Estimates, from a fitted model

Columns: ML-estimated characteristic Debye temperature [kelvin]; ML-estimated volume per atom [Å³ per atom]; ML-estimated formation enthalpy [eV/atom]; ML-estimated Young's modulus [GPa]; ML-estimated thermal conductivity [W m⁻¹ K⁻¹]
LuGePt₂, 248 17.49 -1.03 166 11.2
SrTi0.02Sn0.98P2O8, 447 13.26 -2.68 105 3.35
Lu₆Zr₂₃ [No. 225], 246 24.3 -0.05 93 16.0
TbNb₂BiO₈, 371 13.22 -2.79 137 1.44
Nb5Ge2As, 393 16.68 -0.57 258 11.9
Sr₂Fe₃As₂O₂, 287 16.65 -1.42 120 2.94
MgIrPd4, 298 14.86 -0.29 178 38.5
BaFe₂Sb₂, 245 24.1 -0.44 79 1.99
Fe₁.₀₂Nb₀.₈₇Ni₀.₁₀₇₈Ru₀.₀₀₂₂P, 518 12.82 -0.79 307 6.3
Al₄InSi₂Ir, 369 17.45 -0.37 141 21.8
W3O, 307 13.32 -0.36 315 14.0
Na₀.₄₉Al₀.₉₈Si₁.₅₁Ga₀.₀₁₄, 426 20.2 -0.09 71 5.7
ScSiMo, 431 16.78 -0.69 212 10.6
Sr2SmIrO6, 379 14.04 -2.59 135 2.17
RbZn₇Ge₃As₉, 270 22.5 -0.26 76 1.70
Nb₃Rh₀.₆₅Au₀.₃₅, 326 17.11 -0.22 237 9.1